Formula & Symmetry & Case & Theory & Activation barrier for hopping [eV] \\
\hline
CaHfO3 & Pm-3m & Ca migration by the vacancy mechanism, charge: 2, path: the easiest & ML-r2SCAN on a learned potential's paths & 2.13 \\
GeSiAs2 & P2/m & Ge migration by the vacancy mechanism, charge: 3, path: the easiest & ML-r2SCAN on a learned potential's paths & 0.96 \\
ordered Hf₀.₅Ti₀.₅O₂ & #4 & O diffusion via vacancies, ion charge: -2, path: the easiest & ML-HSE06 on a learned potential's paths & 0.63 \\
C₈H₃F₂NO & #19 & N diffusion via vacancies, ion charge: 1, path: the easiest & ML-r2SCAN+rVV10 on a learned potential's paths & 1.08 \\
CdAu₂GeTe₄ & #38 & Au diffusion via vacancies, path: the easiest & ML-r2SCAN on a learned potential's paths & 0.73 \\
Sc₁₀Al₄O₃ & #139 & O diffusion via vacancies, path: the easiest & ML-r2SCAN on a learned potential's paths & 2.62 \\
Lu6WO12 & R-3 & Lu migration by the vacancy mechanism, charge: 3, path: the easiest & ML-r2SCAN on a learned potential's paths & 2.60 \\
BaGeIrO₆ & #163 & O diffusion via vacancies, ion charge: -2, path: the easiest & ML-r2SCAN on a learned potential's paths & 1.14 \\
Y₄CdGe₇N₁₀ & #33 & Cd interstitial migration, ion charge: 2, path: the easiest & ML-HSE06 on a learned potential's paths & 0.45 \\
Tb₅O₄(SO₃)₂Cl₃ & #12 & Cl diffusion via vacancies, ion charge: -1, path: the easiest & ML-HSE06 on a learned potential's paths & 0.80 \\
Ca5Nb2O12 & C2/m & Ca migration by the vacancy mechanism, charge: 3, path: the easiest & ML-r2SCAN on a learned potential's paths & 1.22 \\
Ba₆ZrO₈ & #225 & Ba diffusion via vacancies, ion charge: 2, path: the easiest & ML-HSE06 on a learned potential's paths & 0.98 \\